Approximate values from a learned model for real and hypothetical materials.

Calculations on Sc4Zn2CoNi2Ir2Pt [No. 1] with ML-r2SCAN meta-GGA yield a Debye temperature (Θ_D) of 312 K.